Estimates for ideal, clean interfaces

With ML-r2SCAN+rVV10, we obtain for CuTe (001) grown on GdNbO₄ (110) (remark: this method failed a lab check: work of separation) a W_sep of 0.32 J m⁻².